Estimated by a model fitted to DFT

Q: What does estimated r2SCAN+rVV10 give for P6/mmm VB2(10-12) on P63/mmc Ru(10-11)?
A: The interface separation energy is 4.89 J/m2.

Q: What does estimated r2SCAN+rVV10 give for a film of Y5Ge3(0001) on PbS(111) (remark: this method failed a lab check: work of separation)?
A: The interface separation energy is 2.11 J/m2.

Task: estimate the estimated r2SCAN+rVV10 result for Cmcm ScSi(111) on C2/m AlNbO4(001) (remark: this method failed a lab check: work of separation).
Answer: interface separation energy 0.79 J/m2

Task: estimate the estimated r2SCAN+rVV10 result for a film of CuGaSe2(110) on NaI(110).
Answer: interface separation energy 0.25 J/m2